1. Ba2HoAsO6 [Fm-3m], oxygen self-interstitial (O_i): ML-r2SCAN with HSE06 band edges (remark: further charges may be stable; 4f levels left out) (+1/0) CTL above the VBM 0.83 eV
2. K6Ge2O7 (001) [P21/c], from the bulk band edges: ML-r²SCAN IP 3.95 eV